Estimates for ideal, clean interfaces

With ML-r2SCAN+rVV10, we obtain for Fm-3m ZrN(100) on F-43m CdS(100) (remark: this method failed a lab check: work of separation) a work of separation W_sep of 1.03 J/m². Calculations on hexagonal C (0001)/cubic CdSe (111)A with ML-r2SCAN+rVV10 (remark: this method failed a lab check: work of separation) yield a work of separation W_sep of 0.21 J/m².